ML-r2SCAN meta-GGA predicts that Hf2Zr8C5N4 (F-43m) has a B_0 of 234 GPa.

ML-r2SCAN meta-GGA gives Gd3GaVS7 (P-1) a B_0 of 64 GPa.

ML-r2SCAN+rVV10 gives CrSe4Ta (P2/m) a B_0 of 35.7 GPa.

ML-r2SCAN meta-GGA predicts that GaIn5S8 (I-4) has a B_0 of 41.3 GPa.